Estimates for ideal, clean interfaces

| formula | functional | work of separation per unit area [J/m^2] |
|---|---|---|
| Pm-3m LuMg(110) on P6/mmm ZrB2(10-11) | surrogate r²SCAN+rVV10 | 3.1 |
| hexagonal Hf(10-10)/cubic YSe(100) | surrogate r²SCAN+rVV10 | 1.8 |